FrK7Ag4As4 [P63mc] by ML-r2SCAN => static dielectric constant ε0 11.5
SnMg₂Te₃ [P-1] by ML-r²SCAN+U and HSE06 => static dielectric constant ε0 31.4
CrSi₂P₄ [R3m] by ML-r2SCAN => static dielectric constant ε0 14.9
weberite-type TaY₃O₇ [C222₁] by ML-r2SCAN => static dielectric constant ε0 23.1